Surrogate-model predictions

InP [F-43m], migration of interstitial Ni, zinc-blende, charge +2 by ML-predicted r2SCAN → activation energy for migration 0.89 eV
4H-SiC, substitutional germanium on the silicon sublattice next to an extra, interstitial copper atom by ML-HSE06 (remark: shallow levels aren't counted) → transition level above valence band (+1/-1) 2.7 eV
germanium, missing germanium atom paired with an extra, interstitial copper atom by ML-estimated HSE06 → binding energy (positive if they attract) (v_Ge(-4) + Cu_i(+1) → v_Ge–Cu_i(-3)) 1.71 eV
bulk hexagonal BN, single Co interstitial and one Ni atom in place of a host B atom on neighbouring sites by ML-estimated HSE06 → binding energy (positive if they attract) (Ni_B(-1) + Co_i(0) → Ni_B–Co_i(-1)) 3.29 eV
zinc-blende ZnTe, As on Zn's site next to Cl on Te's site by ML-predicted HSE06 (remark: shallow levels aren't counted) → 0/-2 transition level relative to the CBM (downward) 0.18 eV
bulk 2H-WSe2, complex of substitutional gallium on the tungsten sublattice and oxygen at a selenium site by ML-estimated HSE06 → association energy for Ga_W(-3) + O_Se(0) → Ga_W–O_Se(-3) 0.21 eV
fluorite CaF2, nearest-neighbour configuration of an interstitial F atom and the Sb-on-Ca substitution by estimated HSE06 → binding energy of the pair in charge state -2 -0.13 eV
A-La2O3, Sn at a site normally held by La next to substitutional Mg on the La site by ML-HSE06 → binding energy of the -2 complex 0.11 eV